A fitted model's guesses for real and hypothetical materials:

We ran ML-r²SCAN with HSE06's shift on a-Si0.73Al0.22B0.05O1.052N0.542 (remark: a learned potential made the glass; this method failed a lab check) and found that its estimated Tauc band gap is 5.50 eV.
When Mg16V7Zn2Cd4 in P63 is calculated with ML-DFT (r2SCAN), the estimated E_gap is 0.00 eV.